| formula | symmetry | system | theory | remark | result |
|---|---|---|---|---|---|
| Al0.9375Ga0.0625As0.75Sb0.25/GaAs0.125P0.875 on InP(001) | - | - | ML-HSE06 + spin-orbit coupling | this method failed a lab check | electron barrier from the first layer into the second -0.35 eV |
| HoSbO4 | I41/amd, No. 141 | Sb on the Ho site, in the growth that favours it most | ML-r2SCAN with HSE06 band edges | further charges may be stable | formation energy with Fermi level in mid gap 0.61 eV |
| Sr2NiCoSi4O12 | C2, No. 5 | at 300 K | ML-r2SCAN+U | - | isotopically pure lattice thermal conductivity 4.7 W/(m K) |
| Ba2Ca(BO3)2 | R-3m, No. 166 | - | ML-DFT-r2SCAN | - | static permittivity 12.3 |
| AlGaN2 (0001) contacted by InBi | - | - | ML-DFT-r2SCAN | - | interface energy 1.36 J/m² |
| MoSi31 | Cm, No. 8 | - | ML-DFT-r2SCAN | - | energy of formation 0.07 eV per atom |
| KNbO3/AgTaO3, coherently strained to (001)-oriented Ca0.5Pb0.5HfO3 | - | - | an ML model of a dielectric-dependent hybrid + spin-orbit coupling | this method failed a lab check | hole barrier from the first layer into the second -0.31 eV |
| Fe3Tc3B | Pm | - | ML-DFT-r2SCAN | - | bulk modulus 231 GPa |
| CsK2Pd9Bi4 | P4/mmm | - | ML-r2SCAN+rVV10, quasi-harmonic to first order | - | mean linear thermal expansion at 300 K by r2SCAN 21.2 10⁻⁶/K |
| single-layer ZrS3 supported on Zn (0001) | - | - | ML-r2SCAN+rVV10 with HSE06 band edges | this method failed a lab check | electron barrier 0.09 eV |
| CaHfPb2 | R3m, No. 160 | - | ML-DFT-HSE06 | - | predicted band gap 0.00 eV |
| NdMgCoH8 | C2, No. 5 | - | ML-DFT-r2SCAN | - | hole mass 1.99 m_e |